# Values estimated by a neural network for known or invented materials

formula; space group; case; theory; result
BaCaScInTe4; #10; temperature: 300; ML-r²SCAN; mean lattice thermal conductivity with one isotope of each element at 300 K by the Boltzmann equation in r2SCAN 1.05 W/(m K)
PdSTiO6; P42nm; at 300 K; ML-r²SCAN; isotopically pure lattice thermal conductivity 5.6 W/(m K)
LaGdUO6; I222; at 300 K; ML-r²SCAN; isotopically pure lattice thermal conductivity 4.7 W/(m K)
Rb4Sr18RuO47; I4mm; -; ML-r²SCAN; mean lattice thermal conductivity with one isotope of each element at 300 K by the Boltzmann equation in r2SCAN 1.47 W/(m K)
SrC2; C2/c; -; ML-r²SCAN; mean lattice thermal conductivity with one isotope of each element at 300 K by the Boltzmann equation in r2SCAN 6.5 W/(m K)
Zn4(P2S6)3; #12; at 300 K; ML-r2SCAN+rVV10; isotopically pure lattice thermal conductivity 1.64 W/(m K)
BiLaSe3; P21/m; at 300 K; ML-r2SCAN+rVV10; isotopically pure lattice thermal conductivity 1.23 W/(m K)
Cu2MgGeO4; #10; at 300 K; ML-r2SCAN+U; isotopically pure lattice thermal conductivity 25.2 W/(m K)
erbium oxysulfide (Er2O2S); #164; at 300 K; ML-r²SCAN; isotopically pure lattice thermal conductivity 16.8 W/(m K)
Fr6Cs4Hg6Te8Pd9O12; P21/c; -; ML-r²SCAN; mean lattice thermal conductivity with one isotope of each element at 300 K by the Boltzmann equation in r2SCAN 0.42 W/(m K)
SrSeO4; I41/a; at 300 K; ML-r²SCAN; isotopically pure lattice thermal conductivity 3.5 W/(m K)
Li3Be2Al3Zn4S12; #38; -; ML-r²SCAN; mean lattice thermal conductivity with one isotope of each element at 300 K by the Boltzmann equation in r2SCAN 10.6 W/(m K)